Approximate values from a learned model for known or invented materials

1. Lu3Ti/ZrO2 stack: ML-DFT-r2SCAN (remark: a learned potential made the glass) unrelaxed work of separation 4.90 J/m²
2. Rh3W/HfO2 stack, with 2 interfacial O atoms per nm²: ML-DFT-r2SCAN (remark: a learned potential made the glass) unrelaxed work of separation 2.30 J/m²
3. crystalline Ni3Pt on amorphous Al2O3: ML-DFT-r2SCAN (remark: a learned potential made the glass) unrelaxed work of separation 1.29 J/m²
4. Sn3La/HfO2 stack: ML-DFT-r2SCAN (remark: a learned potential made the glass) unrelaxed work of separation 1.59 J/m²
5. Ir3Ag on amorphous ZrO2: ML-DFT-r2SCAN (remark: a learned potential made the glass) unrelaxed work of separation 1.18 J/m²
6. largely disordered LuTi/ZrO2 stack: ML-DFT-r2SCAN (remark: a learned potential made the glass) unrelaxed work of separation 5.19 J/m²
7. Au3Hf/Al2O3 stack, with 2 interfacial O atoms per nm²: ML-DFT-r2SCAN (remark: a learned potential made the glass) unrelaxed work of separation 2.58 J/m²
8. FeRu/SiO2 stack: ML-DFT-r2SCAN (remark: a learned potential made the glass) unrelaxed work of separation 0.94 J/m²
9. MgMo/HfO2 stack: ML-DFT-r2SCAN (remark: a learned potential made the glass) unrelaxed work of separation 1.93 J/m²
10. CoTc/Al2O3 stack, with 4.5 interfacial O atoms per nm²: ML-DFT-r2SCAN (remark: a learned potential made the glass) unrelaxed work of separation 1.95 J/m²
11. Co3Ir/SiO2 stack: ML-DFT-r2SCAN (remark: a learned potential made the glass) unrelaxed work of separation 0.99 J/m²
12. crystalline Os/ZrO2 stack: ML-DFT-r2SCAN (remark: a learned potential made the glass) unrelaxed work of separation 1.74 J/m²
13. crystalline V3WN4/SiO2 stack: ML-DFT-r2SCAN (remark: a learned potential made the glass) unrelaxed work of separation 0.74 J/m²
14. Al/ZrO2 stack, with 4.5 interfacial O atoms per nm²: ML-DFT-r2SCAN (remark: a learned potential made the glass) unrelaxed work of separation 3.32 J/m²
15. Be3Os on amorphous Al2O3: ML-DFT-r2SCAN (remark: a learned potential made the glass) unrelaxed work of separation 3.06 J/m²
16. IrY on amorphous Al2O3: ML-DFT-r2SCAN (remark: a learned potential made the glass) unrelaxed work of separation 2.66 J/m²
17. MoZr on amorphous ZrO2: ML-DFT-r2SCAN (remark: a learned potential made the glass) unrelaxed work of separation 3.73 J/m²
18. Lu3Pt/HfO2 stack, with 4.5 interfacial O atoms per nm²: ML-DFT-r2SCAN (remark: a learned potential made the glass) unrelaxed work of separation 4.16 J/m²
19. crystalline MoVN2/ZrO2 stack, with 4.5 interfacial O atoms per nm²: ML-DFT-r2SCAN (remark: a learned potential made the glass) unrelaxed work of separation 3.80 J/m²
20. PtZr on amorphous Al2O3: ML-DFT-r2SCAN (remark: a learned potential made the glass) unrelaxed work of separation 2.83 J/m²
21. Sc3Ti/ZrO2 stack: ML-DFT-r2SCAN (remark: a learned potential made the glass) unrelaxed work of separation 5.01 J/m²
22. Lu3Au/ZrO2 stack: ML-DFT-r2SCAN (remark: a learned potential made the glass) unrelaxed work of separation 4.55 J/m²
23. crystalline SnTa/ZrO2 stack: ML-DFT-r2SCAN (remark: a learned potential made the glass) unrelaxed work of separation 1.33 J/m²
24. Pt3Re/HfO2 stack: ML-DFT-r2SCAN (remark: a learned potential made the glass) unrelaxed work of separation 1.66 J/m²